Neural-network predictions for possibly hypothetical materials

| Compound | Space group | Theory | Frequency of the uppermost LO branch as q → 0 [cm^-1] |
|---|---|---|---|
| Ac$_{2}$Sn$_{2}$Te$_{3}$ | F$\bar{4}$3m, #216 | ML-r²SCAN+rVV10 | 146 |
| Ra2Sr2BiSbO | I4mm | ML-r²SCAN+rVV10 | 287 |
| Br$_{2}$CdO$_{2}$Pb$_{2}$ | C2/m, #12 | ML-r²SCAN+rVV10 | 509 |
| lithium cobalt phosphate | P2$_{1}$/c, #14 | ML-r²SCAN+U | 1155 |
| CrF$_{4}$Na$_{2}$O$_{2}$ | Cc, #9 | ML-r2SCAN | 1132 |
| F$_{9}$GaLi$_{4}$Mo$_{2}$O$_{5}$ | P$\bar{1}$, #2 | ML-r2SCAN | 1034 |
| CsLi$_{2}$O$_{12}$Si$_{4}$Ta | C2, #5 | ML-r2SCAN | 1195 |
| AsKMg$_{4}$P$_{2}$ | R$\bar{3}$m, #166 | ML-r2SCAN | 384 |
| HLuO$_{8}$W$_{2}$ | C2/m, #12 | ML-r2SCAN | 2979 |
| yttrium hydride oxide | R$\bar{3}$m, #166 | ML-r2SCAN | 1242 |
| NSTe$_{2}$Y$_{3}$ | C2/m, #12 | ML-r2SCAN | 586 |
| Br$_{7}$Cs$_{3}$O$_{2}$Ti$_{2}$ | Cmcm, #63 | ML-r2SCAN | 839 |
| Ra6Lu2Al4O15 | C2 | ML-r2SCAN | 874 |
| BaGe$_{2}$MgO$_{7}$Sr | R3m, #160 | ML-r2SCAN | 845 |
| BeC$_{3}$Si$_{2}$ | P6$_{3}$/mmc, #194 | ML-r2SCAN | 1086 |
| Hg6Se3S5 | R-3m | ML-r2SCAN | 337 |